README: all listed values are machine-learned estimates of what the stated method would give and should not be cited as calculations or measurements. Some random noise has been added.

With the estimated HSE06 functional, the binding energy for neutral defects (positive = bound) for a hydrogen substitutional on arsenic next to a sodium substitutional on gallium in CuAu-I ordered InGaAs₂ (P-4m2, tetragonal, an ordered alloy) works out to 1.8 eV.
For Ru (0001) on rock salt-type ZrC (110) with H at 4.8 atoms per nm² where the two meet (remark: not checked against measurements), the work of adhesion (energy per area to part the interface into relaxed surfaces, leaving the impurity where the energy is lower) expected from estimated r2SCAN is about 3.1 J/m2.
With exchange and correlation described by estimated r2SCAN, the relaxed work of separation (impurity left on the energetically preferred surface) for the Re (0001)/Ta-terminated CuAl2-type Ta₂B (001) interface with 11.0 atoms/nm² of Mn (remark: not checked against measurements) is 4.6 J/m2.
Note on H on O's site next to interstitial Au in rhombohedral LaAlO3 (R-3c): pair binding energy for neutral defects (energy released on pairing) with estimated HSE06 is 2.1 eV.
Within the estimated r2SCAN+rVV10 approximation, the interfacial work of separation (both surfaces relaxed, impurity retained by the one that binds it more strongly) for Ag (001) on rock salt-type TiN (001) with 13.7 Al atoms per square nanometre between them (remark: this method has passed no lab check, and failed one on pairs that react) takes the value 1.76 J/m2.
Using estimated HSE06, we find that the binding energy (drop in energy from two distant neutral defects to one neutral pair) for Si substituting for Te next to an empty Mo lattice site in MoTe₂ monolayer is 0.83 eV.
Note that the estimated HSE06 pair binding energy for neutral pair from neutral constituents (energy released on pairing) for the Sc_i-C_Se complex in zinc-blende ZnSe (F-43m) is about 4.6 eV.
